Machine-learning estimates.

| Formula | Space group | Functional | Remark | Result |
|---|---|---|---|---|
| interface between crystalline ReWN₂ and a-Al₂O₃, interfacial oxygen 2 nm⁻² | - | ML-r2SCAN | a learned potential made the glass | ideal work of separation with unrelaxed surfaces 1.8 J m⁻² |
| Mg₆Ti₂Ga₂Te₅Se₈ | No. 12 | ML-r²SCAN+rVV10 | - | formation enthalpy -1.1 eV atom⁻¹ |
| ZnSe/In0.375Al0.625As0.75Sb0.25 on AlAs(110) | - | ML-HSE06 + SOC | this method failed a lab check | conduction band offset E_c(second layer) − E_c(first layer) 0.0 eV |
| MgSe₁₋ₓSₓ (x = 0.25)/InAs₁₋ₓPₓ (x = 0.75) heterojunction, coherently strained to (110)-oriented GaAs | - | ML-HSE06 + SOC | this method failed a lab check | valence band offset E_v(first layer) − E_v(second layer) -1.8 eV |